ML-r²SCAN predicts that GaMoSi (space group P4/nmm) has an ε_2 at 3 eV excluding the intraband (Drude) term of 19. ML-r²SCAN predicts that B1 O6 Sb1 Zr1 (space group P4₂nm, #102) has a centre of the most intense infrared absorption band of 708 cm⁻¹. ML-r²SCAN predicts that Cs2 F3 (space group P1̄, #2) has a ΔE to next CB of 0.3 eV. ML-r2SCAN+rVV10 predicts that Fddd Sc₂S₃(001) grown on Fm3̄m PbS(110), coincidence cell 2 has a shortest nearest-neighbour distance across the interface of 2.6 Å.